# Learned estimates of DFT results for materials that may not exist (not simulated directly)

Calculations on Co₂S in I4₁/amd with ML-r²SCAN yield a zero-point vibrational energy (ZPVE) of 42.8 meV per atom.
Calculations on Ti(AsO₄)F in C2/c with ML-r²SCAN yield a zero-point vibrational energy (ZPVE) of 74.6 meV per atom.
Calculations on InNbCl3 in R-3 with ML-r2SCAN+rVV10 yield a zero-point vibrational energy (ZPVE) of 30.7 meV per atom.
Calculations on RhFe₆Zn₆ in Immm with ML-r²SCAN yield a zero-point vibrational energy (ZPVE) of 32.9 meV per atom.
With ML-r2SCAN+rVV10, we obtain for Rb2AgNbSe4 in Fddd a zero-point vibrational energy (ZPVE) of 22.5 meV per atom.
Calculations on GaCuO₄ in I4₁md with ML-r2SCAN+U yield a zero-point vibrational energy (ZPVE) of 73.8 meV per atom.
With ML-r²SCAN, we obtain for Mg₂Rh₃Si₅ in Ibam a zero-point vibrational energy (ZPVE) of 44.4 meV per atom.
With ML-r²SCAN, we obtain for LaSi2 in R-3m a zero-point vibrational energy (ZPVE) of 38.1 meV per atom.
With ML-r2SCAN+rVV10, we obtain for BaIn₂Se₄ in I422 a zero-point vibrational energy (ZPVE) of 22.7 meV per atom.
With ML-r²SCAN, we obtain for Y2AuN in Cmcm a zero-point vibrational energy (ZPVE) of 34.7 meV per atom.
Calculations on BaAgLaS₃ in P2₁/m with ML-r²SCAN yield a zero-point vibrational energy (ZPVE) of 27.4 meV per atom.
Calculations on HgSc₂O₄ in P2₁2₁2 with ML-r²SCAN yield a zero-point vibrational energy (ZPVE) of 60.8 meV per atom.